Estimates from a network trained on simulations for real and hypothetical materials.

formula & space group & functional & result \\
\hline
TiZrWC3 & P3m1 & ML-DFT (PBEsol) & Young's modulus (Y) 510 GPa \\
Ca2CrCo2Ge2 & R-3m & ML-r²SCAN+rVV10 & spectral reflectance R(λ) at 650 nm 47.0 % \\
MgB9N(0001) (R-3m) covered by Bi2GeTe4(0001) (R-3m), lattice match 2 & - & ML-r²SCAN+rVV10 & interface dipole potential step ΔV 0.07 eV \\
Zr9W4Fe & I422 & ML-DFT (r2SCAN) & transverse acoustic velocity 2.05 km/s \\
ThPdSiO & P6/mmm & ML-DFT (r2SCAN) & visible transmittance T_vis at a film thickness of 10 nm 36.7 % \\
PbLaFeMoO6 & Pc & ML-r²SCAN+U and HSE06 & highest transverse thin-film piezoelectric coefficient e_31,f 0.99 C m⁻² \\
Mg12Zn2TeS13 & Fdd2 & ML-DFT (r2SCAN) & specific heat c_v at 298 K 0.633 J g⁻¹ K⁻¹ \\
Th2MgZnAs2N2 & Pca21 & ML-r²SCAN shifted to the HSE06 gap & birefringence Δn at long wavelengths 0.141 \\